A fitted model's guesses (not calculations).

At the ML-r2SCAN+rVV10 level, K6O(AsO4)Br in F-43m, No. 216 shows an electron band mass of 0.5 m0.
According to ML-r2SCAN, without spin-orbit coupling, over all directions, Pb16CaHf15O48 in P1 has an electron band mass of 0.6 m0.
According to ML-r2SCAN+rVV10, B14H26Cu2N4O10 in P-1, No. 2 has an electron band mass of 19 m0.
According to ML-r2SCAN+rVV10, Ba2Cd2P3 in C2/m has an electron band mass of 0.4 m0.
At the ML-r2SCAN+rVV10 level, CsRbSn2P2 in P2_1/m, No. 11 shows an electron band mass of 0.4 m0.
At the ML-r2SCAN+rVV10 level, Rb4RhSbCl12 in P4/mmm shows an electron band mass of 1.1 m0.
At the ML-r2SCAN level, Ga4SbAsO11 in P2_1, No. 4 shows an electron band mass of 0.27 m0.
At the ML-r2SCAN level, RbNa3SnO4 in I41/a shows an electron band mass of 0.4 m0.
According to ML-r2SCAN, La4AuN4F3 in Amm2, No. 38 has an electron band mass of 0.8 m0.
At the ML-r2SCAN level, Na2LiAlF6 in P2_1/c, No. 14 shows an electron band mass of 0.6 m0.
According to ML-r2SCAN, Ge2TeS6 in P2_1/c, No. 14 has an electron band mass of 0.9 m0.
At the ML-r2SCAN+rVV10 level, Na3CuB3Se5 in R-3c, No. 167 shows an electron band mass of 1.1 m0.
According to ML-r2SCAN+U, CaCoP2O7 in P2_1/c, No. 14 has an electron band mass of 44 m0.
At the ML-r2SCAN level, KHf4Nb3O16 in P2_1, No. 4 shows an electron band mass of 7 m0.
At the ML-r2SCAN level, CsYBe2F8 in R32, No. 155 shows an electron band mass of 0.6 m0.
At the ML-r2SCAN level, MgZr(AsO4)2 in P-3 shows an electron band mass of 1.5 m0.